Rough figures, taken from calculations and perturbed at random.

In this work, the valence band offset of CdSe with respect to GeTe for F-43m CdSe(110) on R3m GeTe(11-20) at the approximate r2SCAN+rVV10 with HSE06 band edges level is about -1.02 eV.
Approximate r2SCAN+rVV10 with HSE06 band edges valence band offset of SrS with respect to Ag3AsS3 for Fm-3m SrS(100) on R3c Ag3AsS3(11-20): about -1.7 eV.
Approximate r2SCAN+rVV10 with HSE06 band edges predicts the valence band offset of BP with respect to YNiSb for BP(110) [F-43m] on YNiSb(110) [F-43m] to be -0.31 eV.
The valence band offset of Si2CN4 with respect to La2SiO5 obtained with approximate r2SCAN+rVV10 with HSE06 band edges for Si2CN4(100) [Aea2] on La2SiO5(010) [P21/c] is 0.21 eV.
For the valence band offset of YScO3 with respect to Sb2Se3 of YScO3(001) [Pnma] on Sb2Se3(100) [Pnma], approximate r2SCAN+rVV10 with HSE06 band edges yields about -1.63 eV.
In the case of PbSe(100) [Fm-3m] on SrMg2N2(0001) [P-3m1], the valence band offset of PbSe with respect to SrMg2N2 from approximate r2SCAN+rVV10 with HSE06 band edges is 0.16 eV.
